Tm4Bi3Te (Cmmm) / ML-r²SCAN+rVV10 / K$_0$: 66 GPa
Li7ZnSiIrO9 (P4122) / ML-r2SCAN / K$_0$: 115 GPa
Cu$_4$Pt$_3$O$_8$ (R$\bar{3}$m) / ML-r²SCAN+U / K$_0$: 163 GPa
ScTaOs (I$\bar{4}$m2) / ML-r2SCAN / K$_0$: 171 GPa
MgW2SnN6 (P1) / ML-r2SCAN / K$_0$: 147 GPa
Li$_2$SnO$_3$ (P3$_1$12) / ML-r2SCAN / K$_0$: 104 GPa
Ba$_5$Mg$_4$Ag$_4$ (C222) / ML-r2SCAN / K$_0$: 23.2 GPa
BiGaFeO6 (P312) / ML-r²SCAN+U / K$_0$: 167 GPa
SrCaPt$_2$Co$_4$ (Amm2) / ML-r2SCAN / K$_0$: 86 GPa
Ag$_3$SiP$_7$ (P2$_1$/m) / ML-r2SCAN / K$_0$: 77 GPa
VAl$_3$ (I4/mmm) / ML-r2SCAN / K$_0$: 133 GPa
SrLa$_2$Te$_4$ (I$\bar{4}$2d) / ML-r²SCAN+rVV10 / K$_0$: 47.2 GPa
Nb$_4$CrMo$_3$N$_8$ (P4$_1$) / ML-r2SCAN / K$_0$: 318 GPa
MnCaPd$_2$ (P4/mmm) / ML-r2SCAN / K$_0$: 88 GPa
AgAlSiSe$_4$ (I$\bar{4}$) / ML-r²SCAN+rVV10 / K$_0$: 40.8 GPa
Mo$_2$MnPt$_3$ (Pmm2) / ML-r2SCAN / K$_0$: 243 GPa